Machine-learning estimates, not calculations

{"compound": "HZO", "space_group": "Pc, no. 7", "system": "Ga–P complex (Ga_O–P_Hf), ordered alloy structure", "method": "ML-predicted HSE06 hybrid DFT", "binding energy (positive if they attract) (Ga_O(-2) + P_Hf(+1) → Ga_O–P_Hf(-1)) [eV]": 2.41}
{"compound": "wurtzite zinc oxide", "space_group": "P6₃mc, no. 186", "system": "interstitial S diffusion, 4+ charge state", "method": "surrogate HSE06 hybrid DFT", "migration barrier [eV]": 1.54}
{"compound": "zinc blende silicon carbide", "system": "Au–Bi complex (Au_Si–Bi_C)", "method": "ML-predicted HSE06 hybrid DFT", "binding energy (positive if they attract) (between neutral defects) [eV]": 3.28}
{"compound": "BN", "space_group": "F-43m", "system": "Na on B's site next to O on N's site", "method": "ML-HSE06 hybrid DFT", "remark": "shallow levels aren't counted", "transition level above valence band (+1/0) [eV]": 0.61}
{"compound": "hafnium oxide", "space_group": "Pca2₁, no. 29", "system": "Si–Te complex (Si_Hf–Te_O)", "method": "ML-estimated HSE06 hybrid DFT", "binding energy (positive if they attract) (Si_Hf(-2) + Te_O(0) → Si_Hf–Te_O(-2)) [eV]": 1.41}
{"compound": "wurtzite gallium nitride", "system": "Ge–Na complex (Ge_Ga–Naᵢ)", "method": "ML-predicted HSE06 hybrid DFT", "binding energy (positive if they attract) (Ge_Ga(+1) + Na_i(+1) → Ge_Ga–Na_i(+2)) [eV]": -0.47}
{"compound": "β-Ga2O3", "space_group": "C2/m", "system": "interstitial Cl next to interstitial N", "method": "ML-estimated HSE06 hybrid DFT", "binding energy (positive if they attract) (Cl_i(0) + N_i(-1) → Cl_i–N_i(-1)) [eV]": 0.66}
{"compound": "rhombohedral lanthanum aluminate", "space_group": "R3̄c, no. 167", "system": "Ti–Ni complex (Ti_Al–Niᵢ)", "method": "estimated HSE06 hybrid DFT", "binding energy (positive if they attract) (between neutral defects) [eV]": 0.34}
{"compound": "alpha-tin monoxide", "space_group": "P4/nmm, no. 129", "system": "Y–N complex (Y_Sn–Nᵢ)", "method": "estimated HSE06 hybrid DFT", "binding energy (positive if they attract) (Y_Sn(+1) + N_i(+1) → Y_Sn–N_i(+2)) [eV]": 0.15}
{"compound": "zinc-blende InP", "space_group": "F-43m", "system": "C on P's site next to Li on In's site", "method": "estimated HSE06 hybrid DFT", "binding energy (positive if they attract) (C_P(-1) + Li_In(-2) → C_P–Li_In(-3)) [eV]": -0.89}
{"compound": "carbon", "space_group": "Fd3̄m, no. 227", "system": "substitutional F paired with substitutional vanadium", "method": "estimated HSE06 hybrid DFT", "binding energy (positive if they attract) (F_C(-1) + vanadium_C(-1) → F_C–vanadium_C(-2)) [eV]": 5.13}
{"compound": "α-Al2O3", "space_group": "R-3c", "system": "Ti on Al's site next to interstitial Be", "method": "ML-estimated HSE06 hybrid DFT", "binding energy (positive if they attract) (between neutral defects) [eV]": 1.21}